ML-r²SCAN+rVV10 gives Pt and Cs on each other's sites in Cs3Ge8Pt6S19 in R-3m (charge: 0) an E_f (close antisite pair) of 3.34 eV.
ML-r2SCAN predicts that B13Co80Si7 metallic glass (remark: a learned potential made the glass) has a ΔEf of 0.01 eV atom⁻¹.
ML-r²SCAN+rVV10 gives ordered Ga0.75Al0.25Bi in #111 a shear modulus of elasticity of 24.0 GPa.
ML-HSE06 gives a-As46Ga12Ge7Te35 (remark: a learned potential made the glass) an estimated band gap Eg excluding band-tail states of 1.49 eV.
ML-r2SCAN gives a (112)-oriented surface of Al1 Hf1 Si1 in #62 a surface energy σ of 1.37 J m⁻².
ML-r²SCAN+rVV10 gives Cl4 H1 Rb5 in #71 a bulk modulus B0 of 16.4 GPa.
ML-r²SCAN+U+rVV10 predicts that a (10-10)-oriented surface of K2 Ni2 O7 Si2 in #193 has an ionization energy of 4.21 eV.
ML-r²SCAN+rVV10 predicts that joséite-B (Bi4Te2S) has an estimated E_gap of 0.00 eV.
ML-r2SCAN predicts that B1 Ba1 Li1 Te3 in #14 has an ε(0) of 12.8.
ML-r²SCAN+U gives O6 Ti2 Zr1 in #201 a shear modulus of elasticity of 91 GPa.
ML-r²SCAN+U+rVV10 predicts that CsMoOBr4 in C2 has a hole eff. mass of 4.1 m0.
ML-RPBE predicts that a (021)-oriented surface of In1 Sc5 in #63 has a DFT-RPBE adsorption energy E_ads of N of -3.35 eV.